Machine-learning estimates, not calculations

| compound | theory | remark | work of separation (WoS) [J/m^2] |
|---|---|---|---|
| palmierite-type Sr₃V₂O₈(011̄2) covered by tetragonal TiAl(101) | ML-predicted r2SCAN+rVV10 | this method failed a lab check: work of separation | 1.01 |
| cubic MgAg(100) covered by cubic YbHg(110) | ML-predicted r2SCAN+rVV10 | - | 1.84 |